Estimated by a model fitted to DFT

hafnium oxide (P2_1/c, #14), W_{i} diffusion, monoclinic, net charge +4 / ML-HSE06 hybrid DFT / migration barrier 2.75 eV
YAG (Ia-3d, #230), interstitial vanadium diffusion, garnet, doubly positive / ML-r2SCAN meta-GGA / migration barrier 1.16 eV
boron nitride (F-43m, #216), vacancy-assisted diffusion of substitutional Y on B sites, zinc-blende, triply negative / estimated r2SCAN meta-GGA / migration barrier 3.62 eV
tin dioxide (P4_2/mnm, #136), K_{i} diffusion, rutile, singly positive / ML-predicted r2SCAN meta-GGA / migration barrier 0.43 eV
germanium dioxide (P3_121, #152), Co_{i} diffusion, α-quartz, net charge 0 / surrogate HSE06 hybrid DFT / migration barrier 0.34 eV
aluminum arsenide, He_{i} diffusion, net charge 0 / ML-estimated r2SCAN meta-GGA / migration barrier 0.82 eV
titanium dioxide (P4_2/mnm, #136), F_{i} diffusion, rutile, singly negative / ML-estimated r2SCAN meta-GGA / migration barrier 0.36 eV
silicon, W_{i} diffusion, doubly positive / estimated r2SCAN meta-GGA / migration barrier 1.63 eV
tungsten diselenide (P6_3/mmc, #194), S_{i} diffusion, bulk 2H, doubly positive / ML-predicted r2SCAN meta-GGA / migration barrier 1.16 eV
zinc selenide, Sn_{i} diffusion, doubly positive / ML-estimated r2SCAN meta-GGA / migration barrier 1.1 eV
alumina (C2/m, #12), Ag_{i} diffusion, θ-phase, net charge 0 / ML-estimated r2SCAN meta-GGA / migration barrier 0.17 eV
indium oxide (Ia-3, #206), vacancy-assisted diffusion of substitutional Ga on In sites, bixbyite, triply negative / estimated HSE06 hybrid DFT / migration barrier 2.09 eV
yttrium oxyfluoride (R-3m, #166), Se_{i} diffusion, rhombohedral, doubly positive / surrogate r2SCAN meta-GGA / migration barrier 1.59 eV
silicon carbide (F-43m, #216), vacancy-assisted diffusion of substitutional Ca on Si sites, 3C, doubly positive / ML-r2SCAN meta-GGA / migration barrier 5.53 eV
GaP (F-43m), Mo migration by the interstitial mechanism, zinc-blende, charge 0 / ML-predicted HSE06 hybrid DFT / migration barrier 1.31 eV
tin monoxide (P4/nmm, #129), Be_{i} diffusion, tetragonal, doubly positive / ML-predicted r2SCAN meta-GGA / migration barrier 0.76 eV
zirconia (P4_2/nmc, #137), Si_{i} diffusion, tetragonal, doubly positive / estimated r2SCAN meta-GGA / migration barrier 1.68 eV
GaSb (F-43m), Au migration by the interstitial mechanism, zinc-blende, charge +1 / ML-predicted r2SCAN meta-GGA / migration barrier 0.34 eV
aluminum nitride, Se_{i} diffusion, doubly positive / surrogate r2SCAN meta-GGA / migration barrier 1.45 eV
lanthanum aluminate (R-3c, #167), Sn_{i} diffusion, rhombohedral, net charge +4 / ML-r2SCAN meta-GGA / migration barrier 2.21 eV
titanium disilicide (Fddd, #70), vacancy-assisted diffusion of substitutional Pt on Si sites, C54 / ML-predicted r2SCAN meta-GGA / migration barrier 1.6 eV
MgO (Fm-3m), Ga migration by the interstitial mechanism, rock-salt, charge -1 / surrogate HSE06 hybrid DFT / migration barrier 0.75 eV
scandium oxide (Ia-3, #206), Pd_{i} diffusion, bixbyite, doubly positive / ML-estimated r2SCAN meta-GGA / migration barrier 1.82 eV
CaF2 (Fm-3m), Pt migration by the interstitial mechanism, fluorite-type, charge +2 / ML-r2SCAN meta-GGA / migration barrier 2.18 eV
TiN (Fm-3m), Mo migration by the vacancy mechanism, rock-salt, on N's site, paired with a vacancy of N / surrogate r2SCAN meta-GGA / migration barrier 3.71 eV
gallium nitride, B_{i} diffusion, singly negative / ML-r2SCAN meta-GGA / migration barrier 1.76 eV
InP (F-43m), Ag migration by the vacancy mechanism, zinc-blende, on In's site, paired with a vacancy of In, charge -5 / surrogate r2SCAN meta-GGA / migration barrier 1.67 eV
cuprous oxide (Pn-3m, #224), Pd_{i} diffusion, cuprite, triply positive / ML-predicted HSE06 hybrid DFT / migration barrier 0.83 eV
zirconium silicate (I4_1/amd, #141), Cu_{i} diffusion, zircon-type, net charge 0 / ML-predicted r2SCAN meta-GGA / migration barrier 0.14 eV
TiC (Fm-3m), Ta migration by the vacancy mechanism, rock-salt, on Ti's site, paired with a vacancy of Ti / ML-predicted r2SCAN meta-GGA / migration barrier 5.47 eV
strontium titanate (I4/mcm, #140), F_{i} diffusion, tetragonal, singly negative / ML-r2SCAN meta-GGA / migration barrier 1.11 eV
copper, vacancy-assisted diffusion of substitutional Ba on Cu sites / ML-predicted r2SCAN meta-GGA / migration barrier 1.27 eV